Surrogate-model predictions

Crystal  Functional  Remark  Result
CrB-type NiB(010) on tetragonal HfH2(112)  ML-estimated r2SCAN+rVV10  -  ideal work of separation (W_sep) 2.73 J/m2
cubic Laves phase HfMo2(100) on orthorhombic IrSi(011)  ML-estimated r2SCAN+rVV10  -  ideal work of separation (W_sep) 4.56 J/m2
cubic ScS(100) on monoclinic HfS3(001)  ML-estimated r2SCAN+rVV10  this method failed a lab check: work of separation  ideal work of separation (W_sep) 1.33 J/m2
CsCl-type NdZn(100) on monoclinic NdS2(010)  ML-estimated r2SCAN+rVV10  this method failed a lab check: work of separation  ideal work of separation (W_sep) 2.37 J/m2
orthorhombic Y3Ge5(001) on cubic KMgF3(100)  ML-estimated r2SCAN+rVV10  this method failed a lab check: work of separation  ideal work of separation (W_sep) 0.45 J/m2
tetragonal Nb4O5(100) on tetragonal HgCdTe2(100) [zincblende (110)]  ML-estimated r2SCAN+rVV10  this method failed a lab check: work of separation  ideal work of separation (W_sep) 2.1 J/m2
Fm-3m ZrB12(110) on Pm-3m Ti3InN(110)  ML-estimated r2SCAN+rVV10  -  ideal work of separation (W_sep) 5.59 J/m2
orthorhombic PdGe(101) on hexagonal Mg(0001)  ML-estimated r2SCAN+rVV10  -  ideal work of separation (W_sep) 2.12 J/m2
cubic CoAl(110) on orthorhombic KNbO3(010)  ML-estimated r2SCAN+rVV10  this method failed a lab check: work of separation  ideal work of separation (W_sep) 1.08 J/m2
hexagonal Co(0001) on bcc Li(100)  ML-estimated r2SCAN+rVV10  -  ideal work of separation (W_sep) 2.15 J/m2
Re(0001)/corundum-structured Ga2O3(11−20)  ML-estimated r2SCAN+rVV10  this method failed a lab check: a work of adhesion's change between two substrates  separation work 2.04 J/m2
fcc Pd(100) on cubic SrSe(100)  ML-estimated r2SCAN+rVV10  this method failed a lab check: work of separation  ideal work of separation (W_sep) 1.52 J/m2
cubic V3Si(100) on rock-salt CdO(100)  ML-estimated r2SCAN+rVV10  this method failed a lab check: work of separation  ideal work of separation (W_sep) 2.63 J/m2
P6/mmm TiB2(10-12) on Fd-3m MgSc2S4(110)  ML-estimated r2SCAN+rVV10  this method failed a lab check: work of separation  ideal work of separation (W_sep) 1.69 J/m2
Pm-3m TbZn(100) on Pm-3m PrHg(110)  ML-estimated r2SCAN+rVV10  -  ideal work of separation (W_sep) 2.39 J/m2
I4/mmm Hf3Te2(001) on R-3m KLaO2(0001)  ML-estimated r2SCAN+rVV10  this method failed a lab check: work of separation  ideal work of separation (W_sep) 0.22 J/m2
fcc Co(111) on cubic InP(100)  ML-estimated r2SCAN+rVV10  this method failed a lab check: work of separation  ideal work of separation (W_sep) 2.47 J/m2
Na(110)/MgF2(101)  ML-estimated r2SCAN+rVV10  this method failed a lab check: a work of adhesion's change between two substrates  separation work 0.41 J/m2
Pm-3n V3Sb(110) on Pmn21 WTe2(001)  ML-estimated r2SCAN+rVV10  -  ideal work of separation (W_sep) 2 J/m2
cubic ZnSe(110) on cubic Ge(111)  ML-estimated r2SCAN+rVV10  -  ideal work of separation (W_sep) 0.87 J/m2
tetragonal CuAu(101) on hexagonal MgB2(10-11)  ML-estimated r2SCAN+rVV10  -  ideal work of separation (W_sep) 2.38 J/m2
orthorhombic Co2Si(001) on ferroelectric orthorhombic HfO2(210)  ML-estimated r2SCAN+rVV10  this method failed a lab check: work of separation  ideal work of separation (W_sep) 1.48 J/m2
P-43m Cu3TaS4(100) on Cmc21 Bi2GeO5(100)  ML-estimated r2SCAN+rVV10  -  ideal work of separation (W_sep) 0.68 J/m2
α-Li3N(11-20) on tetragonal SnO(001)  ML-estimated r2SCAN+rVV10  -  ideal work of separation (W_sep) 0.46 J/m2